Surrogate-model predictions

α-Co₂Si(101) on top of CuAu-I-type MnPt(110) / ML-r2SCAN+rVV10 / work of separation: 4.11 J/m²
cubic LaMg(100) on top of rhombohedral La₄Ti₃O₁₂(0001) / ML-r2SCAN+rVV10 (remark: this method failed a lab check: work of separation) / work of separation: 1.47 J/m²
orthorhombic V₃B₄(112) on top of hexagonal Ti₂GaC(0001) / ML-r2SCAN+rVV10 / work of separation: 5.13 J/m²
hexagonal MoN(101̄0) on top of tetragonal AlGaAs₂(001) [zincblende (100)] / ML-r2SCAN+rVV10 (remark: this method failed a lab check: work of separation) / work of separation: 1.35 J/m²
hexagonal Zr₃Al₃C₅(0001) on top of cubic LaS(100) / ML-r2SCAN+rVV10 / work of separation: 1.6 J/m²
Im-3m Cs(110) on P4/mmm CuAu(001) / ML-r2SCAN+rVV10 / work of separation: 1.04 J/m²
rutile-type IrO₂(101) on top of cubic Ir(100) / ML-r2SCAN+rVV10 / work of separation: 3.53 J/m²
hexagonal LiPd(0001) on top of monoclinic As₂Se₃(010) / ML-r2SCAN+rVV10 (remark: this method failed a lab check: work of separation) / work of separation: 1.82 J/m²
bct In(110) on top of orthorhombic Pd₃Te₂(110) / ML-r2SCAN+rVV10 / work of separation: 1.81 J/m²
cubic HfB₁₂(100) on top of monoclinic Pd₇Se₂(101̄) / ML-r2SCAN+rVV10 / work of separation: 3.68 J/m²
Cu3Au-type VIr₃(110) on top of orthorhombic CaAg(001) / ML-r2SCAN+rVV10 / work of separation: 3.35 J/m²
tetragonal ZrAl₃(001) on top of Cu3Au-type VIr₃(100) / ML-r2SCAN+rVV10 / work of separation: 6.52 J/m²
WC-type ZrTe(101̄0) on top of orthorhombic BaCO₃(101) / ML-r2SCAN+rVV10 (remark: this method failed a lab check: work of separation) / work of separation: 0.28 J/m²
Ba(110) coating on BaO-terminated BaSnO₃(001) / ML-r2SCAN+rVV10 (remark: this method failed a lab check: a work of adhesion's change between two substrates) / work of separation: 0.9 J/m²
L12 ScRh₃(111) on top of cubic KBr(100) / ML-r2SCAN+rVV10 (remark: this method failed a lab check: work of separation) / work of separation: 0.61 J/m²
tetragonal WSi₂(101) on top of cubic LaZn(110) / ML-r2SCAN+rVV10 / work of separation: 2.85 J/m²